ML estimates for materials that may not exist:

Y$_{3}$O$_{7}$P in R3m, 300 K
functional: ML-r2SCAN
phonon thermal conductivity of the isotopically pure crystal: 2.98 W m-1 K-1

La$_{6}$Mg$_{5}$O$_{14}$ in P2/m, temperature: 300
functional: ML-r2SCAN
r2SCAN-BTE orientationally averaged lattice thermal conductivity at room temperature in the isotopically pure limit: 2.22 W m-1 K-1

CaPo$_{2}$O$_{4}$ in Pbcn, temperature: 300
functional: ML-r2SCAN
r2SCAN-BTE orientationally averaged lattice thermal conductivity at room temperature in the isotopically pure limit: 2.01 W m-1 K-1

Cu$_{15}$Ga$_{3}$Ta$_{2}$SO$_{9}$ in Pc, 300 K
functional: ML-r2SCAN+rVV10
phonon thermal conductivity of the isotopically pure crystal: 1.36 W m-1 K-1

Ca$_{4}$KP$_{2}$Br$_{3}$ in R$\bar{3}$m, temperature: 300
functional: ML-r2SCAN+rVV10
r2SCAN-BTE orientationally averaged lattice thermal conductivity at room temperature in the isotopically pure limit: 2.37 W m-1 K-1

Ca$_{3}$NaSiS$_{3}$ in I$\bar{4}$3m, 300 K
functional: ML-r2SCAN
phonon thermal conductivity of the isotopically pure crystal: 4.1 W m-1 K-1

ZrNdPrO$_{5}$ in P3m1, temperature: 300
functional: ML-r2SCAN+rVV10
r2SCAN-BTE orientationally averaged lattice thermal conductivity at room temperature in the isotopically pure limit: 3.15 W m-1 K-1

W$_{2}$Zn$_{2}$SrBa$_{3}$O$_{12}$ in R3m
functional: ML-r2SCAN
r2SCAN-BTE orientationally averaged lattice thermal conductivity at room temperature in the isotopically pure limit: 2.31 W m-1 K-1